Estimated by a model fitted to DFT

ordered zinc-blende In0.5Ga0.5As in P-4m2, Nb hopping between interstitial positions, 3+ charge state by ML-predicted r²SCAN => migration barrier 1.26 eV
tetragonal zirconium oxide in P42/nmc, diffusion of Zr-site Ca via Zr vacancies, 6- charge state by estimated r²SCAN => migration barrier 3.03 eV